These calculated values have been blurred a little, so none is exact

According to approximate HSE06, the N_O-V_Al complex in sapphire (Al2O3) (remark: N_O–v_Al(+2) can rearrange into a lower defect; N_O–v_Al can rearrange into a lower defect; v_Al can rearrange into a lower defect) has a binding energy associated with N_O(+2) + v_Al(0) → N_O–v_Al(+2) of 5.37 eV. According to approximate HSE06 hybrid DFT, a complex of Mg incorporated on the Si sublattice and vanadium incorporated on the Si sublattice in 4H-SiC has a binding energy E_b for Mg_{Si}⁻¹ + vanadium_{Si}⁺¹ → (Mg_{Si}–vanadium_{Si})⁰ (> 0 is attractive) of 0.75 eV. According to approximate HSE06, a vacant N site in the first coordination shell of a single As atom replacing N in wurtzite GaN has an energy released by the reaction As_N(0) + v_N(+1) → As_N–v_N(+1) of 0.14 eV. According to approximate HSE06, a single S atom replacing O as a nearest neighbour of interstitial O in m-HfO2 (remark: S_O–O_i(0) has rearranged away from the named sites) has a fixed-charge binding energy for S_O(0) + O_i(0) → S_O–O_i(0) of 2.11 eV. At the approximate HSE06 level, Ta occupying one Hf site immediately neighbouring substitutional Sc on the Hf site in HfZrO4 [Pc] (an ordered alloy) (remark: some electrons of Sc_Hf–Ta_Hf(-4) may be the host's own; some electrons of Ta_Hf(-3) may be the host's own) shows a fixed-charge binding energy for Sc_Hf(-1) + Ta_Hf(-3) → Sc_Hf–Ta_Hf(-4) of -0.14 eV. At the approximate HSE06 level, the Si interstitial and one Sb atom in place of a host Si atom on neighbouring sites in diamond cubic Si [Fd-3m] (remark: the host may rearrange around Sb_Si–Si_i(-1)) shows a binding energy associated with Sb_Si(+1) + Si_i(-1) + e⁻ → Sb_Si–Si_i(-1) of 0.78 eV. According to approximate HSE06, the Al_Ti substitutional defect paired with the N_O substitutional defect at nearest-neighbour distance in anatase TiO2 has a binding energy (positive if they attract) (Al_Ti(-1) + N_O(+5) → Al_Ti–N_O(+4)) of 0.98 eV. According to approximate HSE06, a vacancy on the In sublattice as a nearest neighbour of the S-on-P substitution in zinc-blende InP (remark: S_P–v_In can rearrange into a lower defect; v_In can rearrange into a lower defect) has a binding energy with the Fermi level at mid-gap of 1.06 eV. At the approximate HSE06 level, B substituting for N next to N substituting for B in h-BN [P63/mmc] shows an energy released by the reaction B_N(0) + N_B(+1) → B_N–N_B(+1) of 5.24 eV. According to approximate HSE06, Si in place of one In atom next to the In vacancy in bixbyite In2O3 [Ia-3] (remark: the host may rearrange around Si_In–v_In(+3); v_In(+2) can rearrange into a lower defect; the host may rearrange around v_In(+2)) has a fixed-charge binding energy (q = +3) of 0.71 eV. According to approximate HSE06, the nearest-neighbour configuration of one O atom in an interstitial position and a single In atom replacing Ge in diamond-cubic Ge has a binding energy (positive if they attract) (In_Ge(-1) + O_i(0) → In_Ge–O_i(-1)) of -0.78 eV. According to approximate HSE06, a vacant O site paired with an interstitial H atom at nearest-neighbour distance in monoclinic ZrO2 has a defect-pair binding energy for v_O(+2) + H_i(+1) → v_O–H_i(+3) of -0.17 eV. At the approximate HSE06 level, the 1NN complex of Hf on the Al sublattice with Hf on the Al sublattice in w-AlN shows a binding energy for Hf_Al(+1) + Hf_Al(+1) → Hf_Al–Hf_Al(+2) of -0.95 eV. At the approximate HSE06 level, a nearest-neighbor pair of a V_O vacancy and a zinc atom occupying a gallium site in β-Ga2O3 shows a binding energy (positive if they attract) (Fermi level at the conduction band's bottom) of 0.45 eV. According to approximate HSE06, Hf on the Y site beside Hf on the Y site in cubic Y2O3 [Ia-3] has a pair binding energy (Hf_Y(+1) + Hf_Y(+1) → Hf_Y–Hf_Y(+2)) of -0.53 eV. At the approximate HSE06 level, Cu occupying one Ga site as a nearest neighbour of the Li_i defect in zinc-blende GaAs shows a binding energy (positive if they attract) (Cu_Ga(-1) + Li_i(+1) → Cu_Ga–Li_i(0)) of 1 eV. At the approximate HSE06 level, the Cl_S-W_Mo complex in bulk 2H-MoS2 shows a complex binding energy for total charge +1 of -0.01 eV.